Estimates, from a fitted model

Columns: ML-estimated band gap [eV]; ML-estimated compression modulus [GPa]; ML-estimated Young's modulus [GPa]; ML-estimated average atomic volume [Å³]; ML-estimated static dielectric constant
Bi1.9Ce0.1S3 is 1.09 38.2 50 25.2 79
Sr2CaTa6MoO21 is 3.48 144 175 13.11 47.4
SrP8 is 1.36 39.4 63 21.2 13.7
Li2MgNb2Cl14 is 3.12 15.3 25.0 23.9 7.4
FeAsO is 0.46 146 268 12.22 27.2
Cu0.92In0.4Fe1.6O4 is 1.29 194 191 10.26 20.6
CdAs2S4 is 2.15 23.9 34.4 23.0 16.6
lithium thioantimonate (Li3SbS4) is 2.83 30.7 33.5 21.4 7.4
Cu2InBS4 is 2.49 95 95 17.62 9.8
NaInSn2S6 is 1.96 37.1 47.3 22.9 14.3
Be0.9Hg0.1Se is 2.95 80 103 18.02 9.2
Na0.12Co0.95Pd0.05O2 is 0.83 91 103 11.02 13.4
Ca2TeMoO7 is 3.94 54 69 14.79 10.4
Pb2Se1.2S0.8 is 0.27 52 70 27.7 213
In6.65Ga0.35AlSb8 is 0.44 48.5 57 33.1 16.4
LaPI5O16 is 4.33 38.9 48.0 15.51 10.9
Y2Te3 is 1.15 39.1 55 33.5 16.8
Rb0.68Ag0.3In0.8Al0.2Te2 is 1.36 20.6 28.0 36.2 10.4
RbP0.9Sn0.1Se6 is 2.01 14.8 20.1 29.3 9.9
IrClO is 1.79 50 74 16.55 7.6
K5Na3B2S7 is 3.28 20.2 23.7 25.2 7.9
Lu2HgO4 is 3.39 130 128 14.19 13.6
Co0.68Fe0.32PO3 is 3.04 89 114 11.42 7.8
Ba6BSbTe9O24 is 3.46 43.9 55 17.64 12.3